Machine-learning estimates, not calculations

Crystal  Symmetry  System  Method  Binding energy (Ag_Hf³⁻ + Mg_Hf²⁻ → (Ag_Hf–Mg_Hf)⁵⁻, energy released on pairing) [eV]
monoclinic hafnium oxide  P2₁/c  Ag incorporated on the Hf sublattice adjacent to Mg incorporated on the Hf sublattice  surrogate DFT-HSE06  -0.99